Machine-learning estimates, not calculations

We ran surrogate r²SCAN+rVV10 on Pbam Ru5Si3(010) on I4/mmm Ba2SnO4(001) (remark: this method failed a lab check: work of separation) and found that its ideal work of separation is 1.49 J m⁻².
When the body-centered cubic W(111)/Ni3S2(21-31) interface is calculated with surrogate r²SCAN+rVV10, the ideal work of separation is 3.54 J m⁻².
When the MgAu(111)/BiOCl(001) interface is calculated with surrogate r²SCAN+rVV10 (remark: this method failed a lab check: work of separation), the ideal work of separation is 0.61 J m⁻².
We ran surrogate r²SCAN+rVV10 on the BaSiO3(001)/NaRhO2(0001) interface and found that its ideal work of separation is 1.01 J m⁻².